A fitted model's guesses for known or invented materials.

When the SrRuO$_{3}$(101)/TiO$_{2}$(112) (I4$_{1}$/amd) interface is calculated with ML-r²SCAN+rVV10 (remark: this method failed a lab check), the W$_{sep}$ is 1.74 J m-2.